Estimated by a model fitted to DFT

Co$_{2}$MnSi(111) [Fm-3m] covered by Co$_{2}$MnAl(111) [Fm-3m] by estimated r²SCAN+rVV10 -> work of separation 6.33 J m⁻²
thorium mononitride (111) [Fm-3m] covered by LiGa(111) [Fd-3m] by estimated r²SCAN+rVV10 -> work of separation 1.57 J m⁻²
cobalt aluminate (100) [Fd-3m] covered by SRO(010) [Pnma] by estimated r²SCAN+rVV10 (remark: this method failed a lab check: work of separation) -> work of separation 2.41 J m⁻²
silicon triboride (010) [Imma] covered by yttrium fluoride (010) [Pnma] by estimated r²SCAN+rVV10 -> work of separation 0.58 J m⁻²